| Crystal | Symmetry | Case | Method | Result |
|---|---|---|---|---|
| hafnium tungsten nitride Hf₃WN₆ | I2₁2₁2₁ | (2 1 1) facet | ML-r²SCAN | ionization potential (IP) 5.0 eV |
| calcium bismuth oxide Ca₄Bi₂O₉ | P6₃/m | - | ML-r²SCAN | average linear thermal expansion coefficient at 300 K 9 ppm/K |